Surrogate-model predictions for possibly hypothetical materials

When R-3m NiBr2 (0001) on a R-3m SrCN2 (01-12) substrate is calculated with ML-r2SCAN+rVV10 with HSE06 band edges, the VBO (NiBr2 relative to SrCN2) is -1.69 eV.
When R-3m TlBiTe2 (10-14) on a F-43m CdTe (110) substrate is calculated with ML-r2SCAN+rVV10 with HSE06 band edges, the VBO (TlBiTe2 relative to CdTe) is 0.33 eV.
When P42/nmc HfO2 (100) on a F-43m BeSe (110) substrate is calculated with ML-r2SCAN+rVV10 with HSE06 band edges, the VBO (HfO2 relative to BeSe) is -3.14 eV.
We ran ML-r2SCAN+rVV10 with HSE06 band edges on Fd-3m MgIn2S4 (100) on a F-43m InP (100) substrate and found that its VBO (MgIn2S4 relative to InP) is -1.08 eV.